## TlRbB2Cl8 (P-1, #2)
ML-hybrid DFT (HSE06) results
electronic part of the relative permittivity (εel): 2.74